* VF4 (P21/c), at 300 K: ML-r2SCAN+U+rVV10 phonon thermal conductivity of the isotopically pure crystal 2.4 W/(m K)
* As2AuH3Na4O10 (P-1), temperature: 300: ML-r2SCAN average lattice thermal conductivity κL at 300 K without isotope scattering (Boltzmann transport equation, r2SCAN) 1.3 W/(m K)
* FInMo2O7 (P2/c), evaluated at temperature T = 300 K: ML-r2SCAN phonon thermal conductivity of the isotopically pure crystal 4 W/(m K)
* Mg4GeSi (R-3m), at 300 K: ML-r2SCAN phonon thermal conductivity of the isotopically pure crystal 7 W/(m K)